| Compound | Space group | Method | R at λ = 650 nm [%] |
|---|---|---|---|
| orthorhombic Zn₂Ag₈P | Immm, no. 71 | ML-r2SCAN | 69.9 |
| monoclinic YZn₅Pd₆ | P2/m, no. 10 | ML-r2SCAN | 60.5 |
| Y3Cr2Al9 | Immm | ML-r2SCAN | 55.9 |
| tetragonal HfPdPt₆ | P4/mmm, no. 123 | ML-r2SCAN | 60.2 |
| tetragonal RhB₂Pt | P4/mnc, no. 128 | ML-r2SCAN | 49.5 |
| tetragonal Hf₅Sb₄ | I4/m, no. 87 | ML-r2SCAN | 47.2 |
| YAu4Zn2 | I4/mmm | ML-r2SCAN | 64.9 |
| DyAuIn | Pnma | ML-r2SCAN | 55.8 |